Machine-learning estimates, not calculations

We ran estimated HSE06 hybrid DFT on P on N's site next to interstitial Cu in wurtzite GaN (space group P63mc) and found that its Eb for P_{N}⁰ + Cu_{i}⁻ → (P_{N}–Cu_{i})⁻ (> 0 is attractive) is 0.49 eV.
We ran ML-HSE06 hybrid DFT on a Zr substitutional on B next to a Zr substitutional on B (ZrB–ZrB) in h-BN and found that its Eb for EF at the CBM (> 0 is attractive) is 0.76 eV.
When a Ni interstitial next to a Cu interstitial (Ni_{i}–Cu_{i}) in baddeleyite-type HfO2 is calculated with ML-estimated HSE06 hybrid DFT, the Eb for Cu_{i}²⁺ + Ni_{i}²⁺ → (Cu_{i}–Ni_{i})⁴⁺ (> 0 is attractive) is -0.71 eV.
When a Mg substitutional on Ga next to a Hf substitutional on Ga (MgGa–HfGa) in cubic GaAs is calculated with ML-estimated HSE06 hybrid DFT, the Eb for neutral defects (> 0 is attractive) is 1.66 eV.
When a Nb substitutional on Si next to a Be substitutional on Si (NbSi–BeSi) in 3C-SiC is calculated with surrogate HSE06 hybrid DFT, the Eb for neutral defects (> 0 is attractive) is 2.31 eV.
We ran ML-HSE06 hybrid DFT on a Hf substitutional on In next to a B substitutional on In (HfIn–BIn) in zincblende InP and found that its Eb for B_{In}⁰ + Hf_{In}⁺ → (B_{In}–Hf_{In})⁺ (> 0 is attractive) is -0.01 eV.
When a F interstitial next to a Sr substitutional on Al (F_{i}–Sr_{Al}) in theta-Al2O3 (space group C2/m, monoclinic) is calculated with estimated HSE06 hybrid DFT, the Eb for Sr_{Al}⁰ + F_{i}⁰ → (Sr_{Al}–F_{i})⁰ (> 0 is attractive) is 1.48 eV.
When a K interstitial next to a substitutional Bi impurity (K_{i}–Bi_{Si}) in diamond cubic Si is calculated with estimated HSE06 hybrid DFT, the Eb for Bi_{Si}⁰ + K_{i}⁺ + e⁻ → (Bi_{Si}–K_{i})⁰ (> 0 is attractive) is 0.11 eV.
We ran ML-HSE06 hybrid DFT on a Si substitutional on N next to a Sc substitutional on Al (SiN–ScAl) in wurtzite AlN (space group P6_3mc, hexagonal) and found that its Eb for neutral defects (> 0 is attractive) is 0.23 eV.
We ran ML-estimated HSE06 hybrid DFT on a K interstitial next to a H interstitial (K_{i}–H_{i}) in monoclinic ordered Hf0.5Zr0.5O2 (space group Pc, monoclinic) (an ordered alloy) and found that its Eb for H_{i}⁻ + K_{i}⁰ → (H_{i}–K_{i})⁻ (> 0 is attractive) is 0.38 eV.
We ran ML-predicted HSE06 hybrid DFT on Mg on Al's site next to interstitial F in zinc-blende AlAs (space group F-43m) and found that its Eb for neutral defects (> 0 is attractive) is 1.63 eV.
We ran estimated HSE06 hybrid DFT on an In interstitial next to a Ba substitutional on Zn (In_{i}–Ba_{Zn}) in monoclinic InGaZnO4 (indium gallium zinc oxide) (space group P2/m, monoclinic) (an ordered alloy) and found that its Eb for EF at the CBM (> 0 is attractive) is 0.26 eV.
We ran ML-predicted HSE06 hybrid DFT on an As substitutional on Zn next to an Al substitutional on Zn (AsZn–AlZn) in wurtzite ZnO and found that its Eb for Al_{Zn}⁺ + As_{Zn}³⁺ → (Al_{Zn}–As_{Zn})⁴⁺ (> 0 is attractive) is -1.41 eV.
We ran ML-predicted HSE06 hybrid DFT on As on O's site next to interstitial Li in monoclinic ZrO2 (space group P21/c) and found that its Eb for As_{O}⁻ + Li_{i}⁻ → (As_{O}–Li_{i})²⁻ (> 0 is attractive) is 0.33 eV.
We ran estimated HSE06 hybrid DFT on a F substitutional on O next to a B substitutional on In (FO–BIn) in bixbyite In2O3 (space group Ia-3, cubic) and found that its Eb for EF at the CBM (> 0 is attractive) is 0.62 eV.
When a Li substitutional on Ga next to an As substitutional on Ga (LiGa–AsGa) in beta-Ga2O3 is calculated with estimated HSE06 hybrid DFT, the Eb for As_{Ga}⁰ + Li_{Ga}²⁻ → (As_{Ga}–Li_{Ga})²⁻ (> 0 is attractive) is 0.23 eV.
We ran ML-predicted HSE06 hybrid DFT on Ag on Si's site next to In on Ge's site in zinc-blende SiGe (space group F-43m) (an ordered alloy) and found that its Eb for Ag_{Si}⁺ + In_{Ge}⁻ + h⁺ → (Ag_{Si}–In_{Ge})⁺ (> 0 is attractive) is 0.73 eV.
We ran ML-estimated HSE06 hybrid DFT on B on Zn's site next to O on S's site in zinc-blende ZnS (space group F-43m) and found that its Eb for B_{Zn}⁺ + O_{S}⁰ → (B_{Zn}–O_{S})⁺ (> 0 is attractive) is 0.3 eV.
When a C interstitial next to an Al substitutional on Si (C_{i}–Al_{Si}) in α-quartz SiO2 (space group P3_221, trigonal) is calculated with ML-predicted HSE06 hybrid DFT, the Eb for Al_{Si}⁻ + C_{i}⁰ → (Al_{Si}–C_{i})⁻ (> 0 is attractive) is 0.4 eV.